Output of a DFT surrogate (not calculations):

Formula & Symmetry & Method & Plasma frequency [eV] \\
\hline
HfGa3Sb4 & R3 & ML-r²SCAN & 3.27 \\